Learned estimates of DFT results for possibly hypothetical materials (not calculations):

When Cr on Be's site in Be3B13N15 (R3m) is calculated with ML-r2SCAN with HSE06 band edges (remark: further charges may be stable), the (-/0) CTL above the VBM is 4.41 eV.

We ran ML-r2SCAN+rVV10 on amorphous N56Si20Ti18Ga6 oxide (remark: a learned potential made the glass) and found that its mass density is 3.23 g cm⁻³.

We ran ML-r2SCAN on a learned potential's paths on B vacancy hopping in Nb5B6 (Cmmm, No. 65) (path: the easiest) and found that its diffusion energy barrier is 1.56 eV.

We ran an ML model of a dielectric-dependent hybrid + spin-orbit coupling on LaInO3/NaSbO3 on La0.5Y0.5LuO3(001) (remark: this method failed a lab check) and found that its CBO (NaSbO3 relative to LaInO3) is -2.86 eV.

When the (1 1 0) face of AgBaO2 (F-43m, No. 216) is calculated with ML-r2SCAN meta-GGA, the E_surf is 0.46 J/m².

When Ta (110)/Mo-terminated Mo3Si (001) is calculated with ML-r2SCAN+rVV10 (remark: this method failed a lab check), the work of separation W_sep is 4.63 J/m².

When an O vacancy defect in YAgO2 (P63/mmc, No. 194) is calculated with ML-HSE06 hybrid DFT (remark: further charges may be stable), the (0/+) CTL above the VBM is 1.69 eV.

We ran an ML model of a dielectric-dependent hybrid + spin-orbit coupling on the β-In0.25Al0.75GaO3/β-Ga0.5Al1.5O3 interface, pseudomorphic on β-Al0.5In0.25Ga1.25O3(010) (remark: this method failed a lab check) and found that its VBO (β-Al0.75In0.25GaO3 relative to β-Al1.5Ga0.5O3) is 0.16 eV.

We ran ML-r2SCAN with HSE06 band edges on a MoNi4/Si (111) Schottky junction, with Sr segregated at the interface (remark: this method failed a lab check) and found that its Schottky barrier Φ_n is 0.42 eV.

When Lu2BaTe4 (Pnma, No. 62) is calculated with ML-HSE06 hybrid DFT, the estimated band gap is 1.35 eV.

When P-3m1 CaCd2As2(0001) on Fd-3m Si(100) is calculated with ML-r2SCAN+rVV10 with HSE06 band edges, the VBO (CaCd2As2 relative to Si) is 0.14 eV.

When Rb2SnBr5Cl (I4mm) is calculated with ML-r2SCAN+rVV10, the estimated band gap is 1.73 eV.

We ran ML-RPBE on the (1 1 2) face of Pd2LaAs2 (P4/nmm, No. 129) and found that its E_ads of CO (RPBE) is -0.74 eV.

We ran an ML model of an optimally tuned hybrid with r2SCAN's spin-orbit coupling on NbTa7Ag4F48 (P-1, No. 2) and found that its estimated band gap is 4.78 eV.

When GeF2 (101)/BaMg2P2 (0001) is calculated with ML-r2SCAN+rVV10 with HSE06 band edges, the VBO (GeF2 relative to BaMg2P2) is -2.29 eV.

When Cs3AsTe3 (P213, No. 198) is calculated with ML-r2SCAN+rVV10, the formation energy from the elements is -0.91 eV/atom.